Machine-learning estimates, not calculations

According to estimated r²SCAN+rVV10, monoclinic NbSb2(001) deposited on hexagonal PtSn(10-10) has a work of separation per unit area of 2 J/m^2.
At the estimated r²SCAN+rVV10 level, Cmcm NiB(111) on Fm-3m ScAs(100) shows a work of separation per unit area of 1.46 J/m^2.
At the estimated r²SCAN+rVV10 level, orthorhombic Nb2C(201) deposited on cubic LaPd3(100) shows a work of separation per unit area of 4.1 J/m^2.
At the estimated r²SCAN+rVV10 level, P63/mmc Hf2S(10-12) on R-3m RbTmO2(10-11) (remark: this method failed a lab check: work of separation) shows a work of separation per unit area of 1.76 J/m^2.
According to estimated r²SCAN+rVV10, tetragonal Sn(110) deposited on cubic CdTe(111)B (remark: this method failed a lab check: work of separation) has a work of separation per unit area of 0.69 J/m^2.
According to estimated r²SCAN+rVV10, Fm-3m Rh(111) on P42/mnm MgSb2O6(100) (remark: this method failed a lab check: work of separation) has a work of separation per unit area of 1.82 J/m^2.
According to estimated r²SCAN+rVV10, cubic CaTe(100) deposited on cubic C(100) has a work of separation per unit area of 1.16 J/m^2.
According to estimated r²SCAN+rVV10, B2 TbMg(100) deposited on hexagonal La(0001) has a work of separation per unit area of 1.79 J/m^2.
At the estimated r²SCAN+rVV10 level, fcc Ag(111) deposited on tetragonal NaMgAs(101) (remark: this method failed a lab check: work of separation) shows a work of separation per unit area of 0.87 J/m^2.
According to estimated r²SCAN+rVV10, orthorhombic CoGe2(110) deposited on orthorhombic Ru5Si3(110) has a work of separation per unit area of 3.82 J/m^2.
According to estimated r²SCAN+rVV10, rhombohedral KYS2(10-14) deposited on cubic TiNiSn(100) has a work of separation per unit area of 1.45 J/m^2.
At the estimated r²SCAN+rVV10 level, rhombohedral TlBiS2(0001) deposited on hexagonal PbI2(0001) [4H polytype] shows a work of separation per unit area of 0.2 J/m^2.
At the estimated r²SCAN+rVV10 level, fcc Ni(100) deposited on trigonal CaCd2Sb2(10-11) (remark: this method failed a lab check: work of separation) shows a work of separation per unit area of 2.16 J/m^2.
At the estimated r²SCAN+rVV10 level, fcc Ag(111) deposited on cubic Cu3Au(110) shows a work of separation per unit area of 2.36 J/m^2.
At the estimated r²SCAN+rVV10 level, tetragonal CuAl2(211) deposited on cubic Ar(111) (remark: this method failed a lab check: work of separation) shows a work of separation per unit area of 0.15 J/m^2.
According to estimated r²SCAN+rVV10, V(110) on top of Sr-terminated SrHfO3(010) (orthorhombic perovskite type) (remark: this method failed a lab check: a work of adhesion's change between two substrates) has an interface separation energy of 1.47 J/m^2.
According to estimated r²SCAN+rVV10, Pm-3m ZrRh3(100) on Im-3m Nb(100) has a work of separation per unit area of 5.3 J/m^2.
According to estimated r²SCAN+rVV10, tetragonal HfSiS(001) deposited on cubic Nb3Sn(100) has a work of separation per unit area of 1.52 J/m^2.
At the estimated r²SCAN+rVV10 level, tetragonal GeO2(100) deposited on rock-salt NiO(100) shows a work of separation per unit area of 1.13 J/m^2.
According to estimated r²SCAN+rVV10, fcc Cu(100) deposited on tetragonal TiAlN2(001) [rock salt (100)] has a work of separation per unit area of 2.21 J/m^2.
According to estimated r²SCAN+rVV10, hexagonal AuSn(10-11) deposited on δ-NbN(100) has a work of separation per unit area of 1.59 J/m^2.
According to estimated r²SCAN+rVV10, rock-salt KF(100) deposited on scheelite CaWO4(001) has a work of separation per unit area of 0.6 J/m^2.
According to estimated r²SCAN+rVV10, rhombohedral Sb2Te3(0001) deposited on rhombohedral SbI3(0001) has a work of separation per unit area of 0.27 J/m^2.
At the estimated r²SCAN+rVV10 level, cubic ZnS(110) deposited on tetragonal ThOS(001) shows a work of separation per unit area of 0.3 J/m^2.